These calculated values have been blurred a little, so none is exact

| formula | space group | system | theory | remark | result |
|---|---|---|---|---|---|
| wurtzite GaN | #186 | vacancy-mediated lanthanum diffusion on the gallium sublattice, -3 charge state | approximate HSE06 | - | migration energy barrier Em parallel to the (0 0 1) plane 3.01 eV |
| orthorhombic Si2N2O | #36 | interstitial cobalt diffusion, +1 charge state, unpaired electrons: 2 | approximate HSE06 | - | [0 0 1] migration barrier 0.34 eV |
| TiO2 | I41/amd | Cu migration by the interstitial mechanism, anatase, charge +2, unpaired electrons: 1 | approximate r²SCAN | - | migration barrier for 3D diffusion 0.86 eV |
| rock-salt MgO | #225 | interstitial beryllium diffusion, +2 charge state | approximate r²SCAN | - | migration barrier for 3D diffusion 2.48 eV |
| zircon-type HfSiO4 | #141 | interstitial antimony diffusion, -1 charge state | approximate r²SCAN | - | [0 0 1] migration barrier 0.2 eV |
| bulk 2H-WSe2 | #194 | interstitial titanium diffusion, +1 charge state, unpaired electrons: 3 | approximate r²SCAN | - | migration energy barrier Em parallel to the (0 0 1) plane 0.76 eV |
| diamond-cubic C | #227 | interstitial hafnium diffusion, +1 charge state, unpaired electrons: 1 | approximate r²SCAN | In r2SCAN a form with the displaced host atom further from the guest, or the host further rearranged, lies up to 1.2 eV below the lowest compact form | migration barrier for 3D diffusion 2.5 eV |
| 3C-SiC | #216 | interstitial silver diffusion, +1 charge state | approximate r²SCAN | - | migration barrier for 3D diffusion 1.29 eV |
| rutile GeO2 | #136 | interstitial antimony diffusion, +3 charge state | approximate HSE06 | - | migration barrier for 3D diffusion 2.54 eV |
| garnet Y3Al5O12 | #230 | interstitial chlorine diffusion, +1 charge state | approximate r²SCAN | - | migration barrier for 3D diffusion 1.11 eV |
| bulk 2H-WS2 | #194 | interstitial helium diffusion, neutral | approximate HSE06 | - | migration energy barrier Em parallel to the (0 0 1) plane 0.88 eV |
| rhombohedral LaAlO3 | #167 | interstitial bromine diffusion, -1 charge state | approximate r²SCAN | - | migration barrier for 3D diffusion 1.87 eV |
| rock-salt ZrN | #225 | vacancy-mediated arsenic diffusion on the nitrogen sublattice | approximate r²SCAN | - | migration barrier for 3D diffusion 3.77 eV |
| zinc-blende ZnS | #216 | interstitial hafnium diffusion, +4 charge state | approximate HSE06 | In r2SCAN a form with the displaced host atom further from the guest, or the host further rearranged, lies up to 0.3 eV below the lowest compact form | migration barrier for 3D diffusion 1.28 eV |
| monoclinic HfO2 | #14 | vacancy-mediated carbon diffusion on the oxygen sublattice, neutral | approximate r²SCAN | - | [0 1 0] migration barrier 3.11 eV |
| rock-salt TiC | #225 | vacancy-mediated palladium diffusion on the titanium sublattice | approximate r²SCAN | The search reached its limit of time before it had tried every likely hop, so a lower path is likelier than usual; The C atoms round a vacancy of Ti can bond to each other in many ways, of which a search meets only some | migration barrier for 3D diffusion 6.45 eV |